Estimates from a network trained on simulations for possibly hypothetical materials (not first-principles results).

When RuP2(010) [Pnnm]/CdSnP2(100) [I-42d] is calculated with ML-r2SCAN+rVV10 with HSE06 band edges, the band offset VBM(RuP2) − VBM(CdSnP2) is -0.36 eV. We ran ML-r2SCAN+rVV10 with HSE06 band edges on AgAlS2(101) [I-42d]/Sb2Se3(100) [Pnma] and found that its band offset VBM(AgAlS2) − VBM(Sb2Se3) is -0.40 eV. We ran ML-r2SCAN+rVV10 with HSE06 band edges on Sb2Se3(101) [Pnma]/ZrGeTe4(010) [Cmc21] and found that its band offset VBM(Sb2Se3) − VBM(ZrGeTe4) is -0.95 eV. When NbRuSb(110) [F-43m]/ScCl3(0001) [R-3] is calculated with ML-r2SCAN+rVV10 with HSE06 band edges, the band offset VBM(NbRuSb) − VBM(ScCl3) is 3.97 eV. We ran ML-r2SCAN+rVV10 with HSE06 band edges on Pmn21 Cu2ZnSiS4(010) on P21/c XeF3(10-1) and found that its band offset VBM(Cu2ZnSiS4) − VBM(XeF3) is 2.78 eV. When P4/nmm BiOF(001) on R-3c Ba3W2O9(11-20) is calculated with ML-r2SCAN+rVV10 with HSE06 band edges, the band offset VBM(BiOF) − VBM(Ba3W2O9) is -1.28 eV. When TlBr(110) [Pm-3m]/CuGaSe2(103) [I-42d] is calculated with ML-r2SCAN+rVV10 with HSE06 band edges, the band offset VBM(TlBr) − VBM(CuGaSe2) is -1.19 eV. We ran ML-r2SCAN+rVV10 with HSE06 band edges on R-3m Sb2Te2Se(0001) on R-3c NdAlO3(01-12) (remark: 4f levels left out) and found that its band offset VBM(Sb2Te2Se) − VBM(NdAlO3) is 2.01 eV. We ran ML-r2SCAN+rVV10 with HSE06 band edges on SrSnO3(010) [Pnma]/Ge(100) [Fd-3m], fit 2 and found that its band offset VBM(SrSnO3) − VBM(Ge) is -3.22 eV. When F-43m InSb(100) on Cmc21 Bi2GeO5(100) is calculated with ML-r2SCAN+rVV10 with HSE06 band edges, the band offset VBM(InSb) − VBM(Bi2GeO5) is 3.06 eV. We ran ML-r2SCAN+rVV10 with HSE06 band edges on K2Te(111) [Fm-3m]/Sr3Ti2O7(001) [I4/mmm] and found that its band offset VBM(K2Te) − VBM(Sr3Ti2O7) is 0.78 eV. When Fm-3m LiF(100) on I-42d CuGaSe2(110) is calculated with ML-r2SCAN+rVV10 with HSE06 band edges, the band offset VBM(LiF) − VBM(CuGaSe2) is -4.98 eV. We ran ML-r2SCAN+rVV10 with HSE06 band edges on I-42d CuGaS2(110) on I-4 InPS4(100) and found that its band offset VBM(CuGaS2) − VBM(InPS4) is 1.42 eV. We ran ML-r2SCAN+rVV10 with HSE06 band edges on InGaP2(100) [P-4m2] [zincblende (110)]/CdCN2(11-20) [R-3m] and found that its band offset VBM(InGaP2) − VBM(CdCN2) is 1.03 eV. When NaBr(100) [Fm-3m]/SeO2(100) [P42/mbc] is calculated with ML-r2SCAN+rVV10 with HSE06 band edges, the band offset VBM(NaBr) − VBM(SeO2) is 2.63 eV. When MgO(100) [Fm-3m]/AgCd2GaS4(010) [Pmn21] is calculated with ML-r2SCAN+rVV10 with HSE06 band edges, the band offset VBM(MgO) − VBM(AgCd2GaS4) is -0.60 eV. We ran ML-r2SCAN+rVV10 with HSE06 band edges on I4mm Pb2ZrTiO6(110) [perovskite (100)] on Pnma PbCl2(100), fit 2 and found that its band offset VBM(Pb2ZrTiO6) − VBM(PbCl2) is 1.40 eV. When LaLuO3(001) [Pnma]/Si2N2O(100) [Cmc21], fit 2 is calculated with ML-r2SCAN+rVV10 with HSE06 band edges, the band offset VBM(LaLuO3) − VBM(Si2N2O) is 0.09 eV. We ran ML-r2SCAN+rVV10 with HSE06 band edges on NaBr(100) [Fm-3m]/BaTe(100) [Fm-3m] and found that its band offset VBM(NaBr) − VBM(BaTe) is -2.38 eV. We ran ML-r2SCAN+rVV10 with HSE06 band edges on Ge(100) [Fd-3m]/ScN(100) [Fm-3m] and found that its band offset VBM(Ge) − VBM(ScN) is 0.90 eV. We ran ML-r2SCAN+rVV10 with HSE06 band edges on Dy2O2Te(101) [I4/mmm]/CuGaS2(110) [I-42d] (remark: 4f levels left out) and found that its band offset VBM(Dy2O2Te) − VBM(CuGaS2) is 0.73 eV. We ran ML-r2SCAN+rVV10 with HSE06 band edges on R-3m Ba2PCl(0001) on Pca21 Bi2MoO6(110) and found that its band offset VBM(Ba2PCl) − VBM(Bi2MoO6) is 2.73 eV. We ran ML-r2SCAN+rVV10 with HSE06 band edges on RuAl2(001) [Fddd]/Cd2B2O5(001) [P21/c] and found that its band offset VBM(RuAl2) − VBM(Cd2B2O5) is 3.67 eV. We ran ML-r2SCAN+rVV10 with HSE06 band edges on Cs2HgO2(001) [I4/mmm]/SrS(100) [Fm-3m] and found that its band offset VBM(Cs2HgO2) − VBM(SrS) is -1.06 eV. We ran ML-r2SCAN+rVV10 with HSE06 band edges on R-3m RbLuS2(0001) on P42/mnm TiO2(110) and found that its band offset VBM(RbLuS2) − VBM(TiO2) is 2.62 eV. We ran ML-r2SCAN+rVV10 with HSE06 band edges on CdTe(110) [F-43m]/TaON(100) [P21/c] and found that its band offset VBM(CdTe) − VBM(TaON) is 2.00 eV. When CaF2(110) [Fm-3m]/SrO(100) [Fm-3m] is calculated with ML-r2SCAN+rVV10 with HSE06 band edges, the band offset VBM(CaF2) − VBM(SrO) is -3.78 eV. When MoSe2(0001) [P63/mmc]/PtP2(100) [Pa-3] is calculated with ML-r2SCAN+rVV10 with HSE06 band edges, the band offset VBM(MoSe2) − VBM(PtP2) is 0.39 eV. When Fm-3m CdO(100) on R-3c Al2O3(01-12) is calculated with ML-r2SCAN+rVV10 with HSE06 band edges, the band offset VBM(CdO) − VBM(Al2O3) is 0.82 eV. When I-42d MgGeAs2(001) on P-4m2 InGaP2(100) [zincblende (110)], fit 3 is calculated with ML-r2SCAN+rVV10 with HSE06 band edges, the band offset VBM(MgGeAs2) − VBM(InGaP2) is 0.15 eV. When CdCN2(01-12) [R-3m]/ZrO2(110) [Fm-3m] is calculated with ML-r2SCAN+rVV10 with HSE06 band edges, the band offset VBM(CdCN2) − VBM(ZrO2) is 1.13 eV. We ran ML-r2SCAN+rVV10 with HSE06 band edges on MgMoN2(0001) [P63/mmc]/Ge(111) [Fd-3m] and found that its band offset VBM(MgMoN2) − VBM(Ge) is 0.06 eV.